formula	space group	theory	binding energy of the hole polaron [meV]
monoclinic Tl2TiS3	C2/c, no. 15	ML-r2SCAN	40
monoclinic YSb3Se6	P21/m, no. 11	ML-r2SCAN	24.2
monoclinic Ba2CdBiAs7S15	C2/m, no. 12	ML-r2SCAN+rVV10 and r2SCAN	54
tetragonal TiZr2O6	P42/mnm, no. 136	ML-r2SCAN	285
triclinic LaInN2	P-1, no. 2	ML-r2SCAN	100
SrCdO2	Cm	ML-r2SCAN	209
tetragonal magnesium bismuthide (Mg3Bi2)	P42/nmc, no. 137	ML-r2SCAN	10.5
Ca2SiSe4	Ama2	ML-r2SCAN+rVV10 and r2SCAN	62
trigonal Ca5Ta4O15	P-3m1, no. 164	ML-r2SCAN	356
Sm2GeO5	C2/c	ML-r2SCAN	331
tetragonal Na2Tb2Mg3ZnTe8	P-421m, no. 113	ML-r2SCAN+rVV10 and r2SCAN	36
orthorhombic Ca4Bi6O13	Amm2, no. 38	ML-r2SCAN	172